# Approximate values from a learned model

ML-r2SCAN+rVV10 predicts that the ScGe(001)/Ti2N(110) interface (remark: this method failed a lab check) has a work per unit area to separate the interface into two free surfaces of 3.3 J/m^2.
ML-HSE06 gives KMgBr3 (No. 127) an ε_∞ of 3.1.
ML-r²SCAN predicts that Zr5H4S2 (I4/mmm) has a bulk modulus B of 129 GPa.
ML-r²SCAN gives Sr2Be2ZnSi3N10 (No. 5) (remark: without LO-TO splitting) a top zone-centre optical mode of 1244 1/cm.
ML-r2SCAN+rVV10 predicts that Zn3Ga3N5Cl11O8F9 (No. 12) has a formation energy of -1.2 eV per atom.
ML-r2SCAN+rVV10 predicts that amorphous Ta–Zr–O (19 at.% Ta, 11.2 at.% Zr and 69.8 at.% O) (remark: a learned potential made the glass) has an elastic modulus of 106 GPa.
ML-r²SCAN predicts that Y3Tl on amorphous HfO2 (remark: a learned potential made the glass) has an ideal work of separation with unrelaxed surfaces of 3.5 J/m^2.
ML-r2SCAN+rVV10 gives K3Bi2ScSe6 (No. 12) an effective mass (holes) of 0.9 mₑ.
ML-r2SCAN+rVV10 gives the (101) facet of CaHI2 (No. 12) an IP of 6.6 eV.
an ML model of a dielectric-dependent hybrid + SOC predicts that Ca0.5Pb0.5HfO3/BiScO3 on PbHf0.75Ti0.25O3(001) (remark: this method failed a lab check) has a ΔE_c (second layer relative to the first layer) of -1.2 eV.
ML-r2SCAN+rVV10 predicts that the (001) facet of Pb4Ac2O7 (No. 2) has an IP of 4.7 eV.
ML-r²SCAN predicts that Ca3LaAlSb4 (P-4m2) has an estimated energy band gap of 0.0 eV.
ML-r2SCAN+rVV10 gives bilayer Ca2CoO2Br2 (remark: this method failed a lab check) an energy per unit area required to separate the layers of 0.30 J/m^2.
ML-r²SCAN predicts that Np2O5 (No. 59) has an ε_s of 21.
ML-r2SCAN+rVV10 gives LiBaSb (No. 194) a CBM effective mass of 0.4 mₑ.
ML-r²SCAN gives YZrSb (No. 62) an intraband plasma frequency of 2.2 eV.
ML-r²SCAN predicts that a film of In3Zr on a-Al2O3, interfacial oxygen 7 nm⁻² (remark: a learned potential made the glass) has an ideal work of separation with unrelaxed surfaces of 2.7 J/m^2.
ML-r2SCAN+rVV10 gives CaLu2HfSeS5 (No. 1) an estimated energy band gap of 2.0 eV.
ML-r2SCAN+rVV10 gives Pm-3n Nb3Te(110) on Fm-3m Mg2Sn(111) (remark: this method failed a lab check) a work per unit area to separate the interface into two free surfaces of 2.4 J/m^2.
ML-HSE06 on a learned potential's paths gives Ga vacancy hopping in GaTaO4 (No. 60) (ion charge: 3, path: the easiest) an activation energy for migration of 1.9 eV.
ML-r2SCAN+rVV10 gives La5Sc10Ge12S3 (I4/mmm) an estimated energy band gap of 0.0 eV.
ML-r2SCAN+rVV10 predicts that (SF3)(BF4) (No. 197) has a CBM effective mass of 9 mₑ.
ML-r²SCAN gives the (100) facet of Ir5Al3 (No. 55) an E_surf of 2.4 J/m^2.
ML-HSE06 + SOC predicts that In0.5Ga0.5Sb/Zn0.9375Mg0.0625Se0.1875Te0.8125 on In0.125Al0.875Sb(001) (remark: this method failed a lab check) has a ΔE_c (second layer relative to the first layer) of 0.5 eV.
ML-r2SCAN with HSE06 band edges gives a RhO2 contact to InAs(110) (remark: this method failed a lab check) a barrier height Φ_Bn of -0.2 eV.
ML-r2SCAN+U predicts that Li2Mn7CoSnO12 (No. 14) has a G of 57 GPa.
ML-HSE06 predicts that Ca2Cd4Te2SeI6 (No. 166) has an estimated energy band gap of 2.4 eV.
ML-r2SCAN with HSE06 band edges gives a C-for-N substitution (C(N)) in Ag3NSeO3 (No. 161) (remark: further charges may be stable) a (0/−1) CTL above the VBM of 1.3 eV.
ML-r2SCAN with HSE06 band edges predicts that a Li-for-Ca substitution (Li(Ca)) in Ca3(BO3)P (No. 194) (remark: further charges may be stable) has a (0/−1) CTL above the VBM of 0.6 eV.
ML-r2SCAN with HSE06 band edges gives a Ge-for-Sb substitution (Ge(Sb)) in Nb2Ir2GaSb (No. 122) (remark: further charges may be stable) a (0/−1) CTL above the VBM of 0.0 eV.
ML-r²SCAN gives the (010) facet of Cs2BiSbO6 (No. 34) an IP of 4.9 eV.
ML-r²SCAN gives the (0001) facet of Nb9Zn4Mo3 (No. 187) an E_surf of 2.2 J/m^2.